Surrogate-model predictions

crystal; theory; remark; work of separation [J/m²]
P63/mmc Co(10-11) on Fm-3m ZrN(100); ML-estimated r2SCAN+rVV10; -; 2.79
tetragonal TiSb2(112)/hexagonal MgB2(0001); ML-estimated r2SCAN+rVV10; -; 3.16
P63/mmc Ti2InN(0001) on Pm-3m CoAl(110); ML-estimated r2SCAN+rVV10; -; 4.86
orthorhombic ZrPtGe(100)/tetragonal BaWO4(001); ML-estimated r2SCAN+rVV10; this method failed a lab check: work of separation; 1.65
face-centered cubic Pt(110)/cubic SrHg(100); ML-estimated r2SCAN+rVV10; -; 3.66
cubic Mo3Ga(110)/tetragonal SnO2(110); ML-estimated r2SCAN+rVV10; this method failed a lab check: work of separation; 2.65
tetragonal Co2B(110)/cubic CoAl(110); ML-estimated r2SCAN+rVV10; -; 4.58
Fm-3m ThP(100) on P4/mmm TiAl(101); ML-estimated r2SCAN+rVV10; -; 2.18